Estimated by a model fitted to DFT

Task: estimate the ML-predicted r2SCAN+rVV10 result for Pb(111) on B-ended W2B(001) (CuAl2 structure) (remark: this method has passed no lab check, and failed one on pairs that react).
Answer: work of separation 1.43 J m⁻²

Task: estimate the ML-predicted r2SCAN+rVV10 result for P4/nmm PbClF (001) with a Fm3̄m HfN (100) overlayer (remark: this method failed a lab check: work of separation).
Answer: work of separation 1.06 J m⁻²